Machine-learning estimates, not calculations

Crystal, Method, Remark, Work of interfacial separation [J m-2]
tetragonal Nb3B2(100)/cubic Si(110) interface, surrogate r2SCAN+rVV10, this method failed a lab check: work of separation, 3.87
tetragonal Pt2Si(100)/tetragonal TiAl(101) interface, surrogate r2SCAN+rVV10, -, 3.66